These calculated values have been blurred a little, so none is exact

approximate HSE06 predicts that a S atom occupying a N lattice site complexed with a Fe atom occupying a Ga lattice site in Ga1 N1 has a binding energy for Fermi level at the valence band maximum (energy cost of separating the pair) of -0.17 eV.
approximate HSE06 gives an O monovacancy complexed with a C atom occupying an O lattice site in monoclinic HfO2 a binding energy for (C_O-V_O)⁰ from C_O²⁻ + V_O²⁺ (energy cost of separating the pair) of 1.7 eV.
approximate HSE06 gives an interstitial H atom complexed with an interstitial F atom in alpha-quartz SiO2 in P3_221 (remark: F_i can rearrange into a lower defect) a binding energy for Fermi level at the conduction band minimum (energy cost of separating the pair) of -0.44 eV.
approximate HSE06 predicts that an O monovacancy complexed with a La atom occupying a Zr lattice site in monoclinic ordered Hf0.5Zr0.5O2 in Pc (ordered alloy) has a binding energy for (La_Zr-V_O)²⁺ from La_Zr⁰ + V_O²⁺ (energy cost of separating the pair) of 1.52 eV.
approximate HSE06 predicts that an interstitial H atom complexed with a Si atom occupying a Ga lattice site in Ga1 P1 has a binding energy for Fermi level at the valence band maximum (energy cost of separating the pair) of -0.62 eV.
approximate HSE06 predicts that a Sn atom occupying a Ga lattice site complexed with a N atom occupying an O lattice site in β-Ga2O3 in C2/m has a binding energy for (N_O-Sn_Ga)²⁺ from N_O¹⁺ + Sn_Ga¹⁺ (energy cost of separating the pair) of -0.52 eV.
approximate HSE06 gives interstitial N complexed with an O atom occupying a N lattice site in Al1 N1 (remark: O_N–N_i(-2) has rearranged away from the named sites) a binding energy for (O_N-N_i)²⁻ from O_N¹⁺ + N_i³⁻ (energy cost of separating the pair) of 4.29 eV.
approximate HSE06 predicts that N on C's site next to S on C's site in 4H-SiC in P63mc has a binding energy for (N_C-S_C)⁰ from N_C¹⁺ + S_C⁰ + e⁻ (energy cost of separating the pair) of 0.79 eV.